Machine-learning estimates, not calculations

According to ML-estimated HSE06, migration of the N_F–V_F pair in fluorite-type CaF₂ (Fm3̄m) (singly negative) has a migration barrier of 1.42 eV.

At the ML-HSE06 level, a C–Li defect pair (C_Ga–Liᵢ) in β-Ga₂O₃ (C2/m) shows a binding energy (positive if they attract) (Fermi level at mid-gap) of 0.38 eV.

At the surrogate HSE06 level, interstitial C next to interstitial H in wurtzite GaN (P63mc) (remark: shallow levels aren't counted) shows a transition level above valence band (0/-1) of 3.17 eV.

According to surrogate HSE06, P on O's site next to a vacancy of Ti in rutile TiO2 (P42/mnm) has a binding energy (positive if they attract) (P_O(+7) + v_Ti(-4) → P_O–v_Ti(+3)) of 4.01 eV.

According to ML-estimated HSE06, a Si–W defect pair (Si_O–W_Hf) in orthorhombic HfO₂ (Pca2₁) (remark: shallow levels aren't counted) has a transition level above valence band (+2/0) of 2.81 eV.

According to estimated HSE06, a Cu–H defect pair (Cuᵢ–Hᵢ) in periclase (MgO) (remark: shallow levels aren't counted) has a transition level above valence band (0/-2) of 6.39 eV.

At the estimated HSE06 level, an Y–vacancy defect pair (Y_La–V_La) in rhombohedral LaAlO₃ (remark: shallow levels aren't counted) shows a transition level below conduction band (-1/-2) of 4.56 eV.

At the ML-HSE06 level, Se on Ge's site next to Zn on Ge's site in diamond-cubic Ge (Fd-3m) shows a binding energy (positive if they attract) (between neutral defects) of 3.11 eV.

At the estimated HSE06 level, an Ag–H defect pair (Ag_La–Hᵢ) in A-La₂O₃ (remark: shallow levels aren't counted) shows a transition level below conduction band (-1/-3) of 1.57 eV.

According to ML-predicted HSE06, a Si–Ni defect pair (Si_C–Niᵢ) in cubic diamond (C) has a binding energy (positive if they attract) (Si_C(0) + Ni_i(-1) → Si_C–Ni_i(-1)) of 0.53 eV.

According to estimated HSE06, a Fe–P defect pair (Fe_Zr–P_Zr) in monoclinic ZrO₂ (P2₁/c) has a binding energy (positive if they attract) (Fe_Zr(+1) + P_Zr(+2) → Fe_Zr–P_Zr(+3)) of 0.02 eV.

At the ML-r2SCAN level, vanadium hopping between interstitial positions in zinc-blende GaAs (F4̄3m) (triply positive) shows a migration barrier of 1.3 eV.

According to estimated HSE06, a F–Te defect pair (F_N–Te_O) in orthorhombic Si₂N₂O (Cmc2₁) has a binding energy (positive if they attract) (Fermi level at mid-gap) of 1.27 eV.

At the surrogate HSE06 level, a Ga–Sc defect pair (Ga_Zr–Sc_Hf) in monoclinic ordered Hf₀.₅Zr₀.₅O₂ (Pc) (ordered alloy structure) (remark: shallow levels aren't counted) shows a transition level above valence band (+1/0) of 0.58 eV.

At the ML-HSE06 level, an As–Ca defect pair (As_Si–Ca_Si) in α-quartz SiO₂ shows a binding energy (positive if they attract) (As_Si(+1) + Ca_Si(+1) → As_Si–Ca_Si(+2)) of 0.39 eV.

According to surrogate HSE06, a Cl–Mn defect pair (Cl_O–Mnᵢ) in cuprite Cu₂O (remark: shallow levels aren't counted) has a transition level above valence band (0/-1) of 1.97 eV.